ML estimates for possibly hypothetical materials (not simulated directly):

When Cu₂InZrSiTe₅ (space group Cm, no. 8) is calculated with ML-r²SCAN+rVV10, the predicted energy band gap is 0.15 eV.

We ran ML-r2SCAN meta-GGA on LaPtZn2In (space group Immm) and found that its plasma energy is 4.68 eV.

When V(110) covered by Ta(110) is calculated with ML-r²SCAN+rVV10 (remark: this method failed a lab check), the work of separation is 5.45 J m⁻².

When amorphous SiO₂/HfO₂ with a mixed-oxide dipole layer (75% Ti, 25% In) is calculated with ML-r2SCAN meta-GGA (remark: a learned potential made the glass; this method failed a lab check; the HfO2 is largely crystalline), the gate threshold voltage shift is -0.088 V.